{"formula": "Mo2CrB2", "sg": "Immm", "xc": "ML-r2SCAN meta-GGA", "G-modulus [GPa]": 199}